Estimates, from a fitted model

Columns: ML-estimated atomic volume [Å³ per atom]; ML-estimated formation enthalpy [eV/atom]; ML-estimated bulk modulus K [gigapascals]; ML-estimated shear modulus [GPa]
CuGeTe$_2$, 27 -0.13 48 19.9
F$_2$O$_3$SeSr$_2$, 15.5 -2.88 59 28.6
CrGa$_{14}$Ho$_4$, 18.2 -0.49 90 45.1
PrH$_5$S$_7$PC, 18.2 -0.59 20 9.2
Na$_{0.5}$Cu$_{1.5}$HgGeS$_4$, 21 -0.48 63 23.5
SbSeY, 25 -1.52 73 37.7
F$_6$H$_{12}$NiPb$_2$S$_6$, 13.6 -0.95 24 10.4
F$_7$PbSb (P$\bar{1}$), 14.0 -2.41 37 19.2
Sr0.2Eu0.8Se, 30 -2.31 51 29.2
As$_3$Ba$_5$H (P6$_3$/mcm), 33 -1.12 33 18.6
AsNiSr, 22 -0.86 70 32.8
K2CaMgAs2O8, 14.0 -2.35 66 38.4
CaCl$_2$Li$_{12}$O$_6$, 10.9 -2.19 63 42.1
Cu$_3$IO$_8$Se$_2$Y (Pmmn), 15.3 -1.39 50 26.6
C4H4N0.85K0.15O5, 10.1 -0.71 13 7.2
Cl$_8$OSbV, 26 -1.10 9 5.6
As$_2$FeHO$_9$Sr$_2$, 13.0 -2.12 80 34.8
BaSe$_6$Sn$_2$Tb, 28 -1.26 41 20.0
Cu$_2$S$_5$, 18.2 -0.11 52 23.6
O$_9$Te$_4$Tl$_2$, 17.4 -1.10 32 16.5
CuH$_5$C$_{4.85}$Ru$_{0.15}$O$_6$, 10.6 -0.68 16 9.7
CoEuO$_3$, 10.8 -2.42 180 85
Mn$_3$Se$_2$, 18.3 -0.52 49 28.6
GaTeCl7, 30 -0.96 10 5.6
AsC2ClH5N, 12.0 -0.14 12 6.2
Br$_2$H$_5$Hf$_9$INO$_2$, 15.3 -1.28 100 54
Br$_3$H$_6$N$_2$Y, 15.8 -0.97 17 9.5
Ca$_2$Fe$_3$O$_{18}$S$_6$, 13.0 -1.82 53 28.7
Mg$_{0.92}$Zn$_{0.08}$Sb$_2$O$_6$, 11.0 -1.98 190 102
CaO$_6$PdW, 12.5 -1.98 110 52
C$_2$NNa$_3$O$_6$Sr, 13.0 -1.89 43 20.6
K$_{0.25}$Rb$_{0.75}$Zn$_2$CdB$_2$O$_6$F, 13.2 -2.26 70 29.6